ML estimates (not first-principles results)

ML-r2SCAN gives rhombohedral Ba2IrNi3 (R-3m) an intrinsic resistivity at 300 K of 53 uOhm cm.

an ML model of the study of a defect (r2SCAN+rVV10, against HSE06's band edges) predicts that interstitial Y in MgSc2S4 (Fd-3m) (remark: further charges may be stable) has a ΔE_f of the defect at midgap under optimal growth conditions for its formation of 0.15 eV.

ML-r2SCAN predicts that the neutral V_Rh defect in cubic RhRu3 (Pm-3n) (Rh-rich) has an E_f of 2.57 eV.

ML-r2SCAN gives a-Al2O3 with a crystalline W3TiC4 metal gate (remark: a learned potential made the glass; this method failed a lab check) a metal gate effective work function of 4.18 eV.

ML-r2SCAN gives orthorhombic Ca2SnZr2 (Cmmm) a Drude plasma energy ħΩ_p of 2.80 eV.

ML-r2SCAN with HSE06 band edges predicts that a Nb3Te contact on GaN (0001) (remark: this method failed a lab check) has a Schottky barrier to the conduction band of 0.64 eV.

ML-r2SCAN predicts that a (101)-oriented surface of tetragonal Lu2NP (I-42d) has a surface energy γ of 1.27 J m-2.

ML-r2SCAN with hybrid band edges gives the a-InPrO3/ML WSe2 interface (remark: a learned potential made the glass; this method failed a lab check; 4f levels left out) a conduction band offset (InPrO3 minus WSe2) of 0.89 eV.

ML-r2SCAN gives a (110)-oriented surface of tetragonal ordered Hf0.5Ti0.5As (P4/mmm) a surface energy γ of 0.76 J m-2.

ML-r2SCAN+rVV10 gives a (100)-oriented surface of monoclinic Ag2CdGeS2Te2 (C2) an IP of 5.11 eV.

ML-r2SCAN predicts that hexagonal Al12S19Zn (P63mc) has an effective mass of electrons of 0.48 mₑ.

ML-HSE06 + SOC predicts that the HgxMg1−xS (x = 0.6875)/In0.75Al0.125Ga0.125As interface, pseudomorphic on GaAs(001) (remark: this method failed a lab check) has a valence-band offset (Hg0.6875Mg0.3125S minus In0.75Al0.125Ga0.125As) of -1.09 eV.

ML-r2SCAN+rVV10 predicts that Al3Sc (111)/Mo2N (001) (remark: this method failed a lab check) has a work of separation of 2.92 J m-2.

ML-r2SCAN gives hexagonal Ag3Cl19Hg7Mn3 (P-6) an ion-clamped dielectric constant (r²SCAN) of 4.20.

ML-r2SCAN+rVV10 with HSE06 band edges gives Fm-3m Al(110) on C2/c SnNb2O6(001) (remark: this method failed a lab check) a Schottky barrier to the conduction band of 0.36 eV.

ML-r2SCAN+rVV10 predicts that a film of Cr3Si (110) on TiO2 (112) (I41/amd), lattice match 3 (remark: this method failed a lab check) has a work of separation of 2.40 J m-2.

ML-r2SCAN predicts that the neutral V_Ni defect in rhombohedral GeNiSr2 (R3m) (Ni-rich) has an E_f of 0.42 eV.

ML-r2SCAN gives monoclinic Ni3O11Ta3Ti (Cc) (temperature: 300) an average lattice thermal conductivity κ_L at 300 K without isotope scattering (Boltzmann transport equation, r2SCAN) of 3.7 W/m-K.

ML-r2SCAN predicts that amorphous Si49B26Al13Sr12 oxide (remark: a learned potential made the glass) has a zero-frequency dielectric constant of 5.32.

ML-r2SCAN gives monoclinic Ga4Ta3Zr2 (P21/c) a bulk modulus B of 160 GPa.

ML-HSE06+D3 predicts that monoclinic Br2N4Zr2 (P21/c) has a predicted E_gap of 2.01 eV.

ML-r2SCAN+rVV10 predicts that triclinic CGe7S32Sr16 (P1) has a predicted E_gap of 2.42 eV.

ML-r2SCAN gives monoclinic GaI4Y (C2/m) an ion-clamped dielectric constant (r²SCAN) of 4.99.

ML-r2SCAN+rVV10 predicts that triclinic C11H6BrN4O3Re (P-1) has an effective mass of electrons of 7.2 mₑ.